Estimates only: a machine-learned model predicted what each named method would give, and no value below is a calculation or measurement. Some random noise has been added.

The estimated HSE06 result for the neutral-pair binding energy of the Nb_i defect with W occupying one Ge site as its nearest neighbour in SiGe, ordered as zinc blende (the real alloy is random) is 2.2 eV.
Turning to Si (Fd-3m) with C on a host lattice site sitting right next to one Cd atom in place of a host Si atom, the estimated HSE06 pairing energy (isolated neutral defects minus neutral pair, positive if bound) amounts to 0.74 eV.
Estimated HSE06 predicts the binding energy (cost of moving the two defects far apart, all species neutral) for germanium with substitutional Re on the Ge site sitting right next to a substitutional Na atom to be about 1.8 eV.
The estimated HSE06 binding energy (energy released when two neutral defects form a neutral pair) for Cd on the Ge sublattice paired with an extra B atom between lattice sites at nearest-neighbour distance in germanium is 1.4 eV.
Based on estimated HSE06, the pair dissociation energy (energy needed to split the neutral pair into isolated neutral defects) for SiGe, ordered as zinc blende (the real alloy is random) with substitutional Sb on the Si site sitting right next to a single N atom replacing Si is estimated at about 1.2 eV.
The value we adopt for the estimated HSE06 total cluster binding energy of a complex of one vacancy and two N and one C on adjoining lattice sites in silicon (remark: all defects neutral) is about 5.29 eV.
The estimated HSE06 number for the pair binding energy of the first-neighbour pair formed by Cr on the Si sublattice and interstitial Ru in SiGe, ordered as zinc blende (the real alloy is random) (remark: all defects neutral) is about 2.41 eV.
At the estimated HSE06 level, the neutral-state binding energy for the first-neighbour pair formed by Sn at a site normally held by Ge and an interstitial Nb atom in Ge (Fd-3m) is 0.3 eV.
The estimated HSE06 result for the interstitial trapping energy (energy before capture minus energy after, neutral charge states throughout) of an interstitial S atom added to the Zn4V complex in germanium is 5.49 eV.
When an interstitial Cu atom and the Sr_Ge substitutional defect in adjacent positions in the germanium lattice (remark: all defects neutral) is treated with estimated HSE06, the binding energy is 2.0 eV.
Estimated cumulative binding energy for a vacant site bordered by one S and one B in substitutional positions in germanium (remark: all defects neutral) (estimated HSE06): about 2.54 eV.
